Machine-learning estimates, not calculations

Task: estimate the ML-estimated r²SCAN+rVV10 result for cubic scandium monosulfide (100) on orthorhombic ZrPtGe (101).
Answer: separation work 1.76 J/m2

Task: estimate the ML-estimated r²SCAN+rVV10 result for orthorhombic hafnium monosilicide (110) on orthorhombic BaPd (111).
Answer: separation work 1.86 J/m2